Formula	Symmetry	System	Theory	Remark	Result
a-Si₀.₄₉Na₀.₄₃B₀.₀₈O₁.₃₁₅	-	-	ML-r2SCAN+rVV10	a learned potential made the glass	Young's modulus 46 GPa
N₆Pb₂Sc₇	P6₃/mmc, #194	-	ML-r2SCAN+rVV10	-	bulk modulus 138 GPa
FePd₄Rh₇Si₄	Pnma, #62	-	ML-DFT (r2SCAN)	-	bulk modulus 219 GPa
amorphous As69Ta31 oxynitride with 35% N	-	-	ML-DFT (r2SCAN)	a learned potential made the glass	formation energy -1.6 eV/atom
InSc₃Ta₂	P4/mmm, #123	-	ML-DFT (r2SCAN)	-	shear modulus 42 GPa
Y2Co9Si	Immm	(101) surface	an ML model of the study of adsorption in HSE06 (starting from r2SCAN's structures)	-	adsorption energy of NH3 by HSE06 -1.0 eV
CaS₆	P1̄, #2	(001) surface plane	ML-r2SCAN+rVV10	-	surface energy 0.2 J/m2
amorphous As12Ge12Si7Se69	-	-	ML-r2SCAN+D3	a learned potential made the glass	estimated gap without tail states 1.9 eV
Al₄CuInS₈	R3m, #160	V(S)	ML-DD-RSH-CAM	further charges may be stable	transition level above valence band (0/-1) 2.2 eV
C₆H₇NO₂	P1̄, #2	-	ML-hybrid DFT (HSE06)	-	electronic permittivity 2.8
Ba₀.₅Pb₀.₅HfO₃/BiLuO₃ grown on BaSnO₃(001)	-	-	an ML model of a dielectric-dependent hybrid + spin-orbit coupling	this method failed a lab check	electron barrier from the first layer into the second -0.2 eV
GaI₄Rb₂Tl	P2/m, #10	-	ML-r2SCAN+rVV10	-	mean electron effective mass 0.5 m_e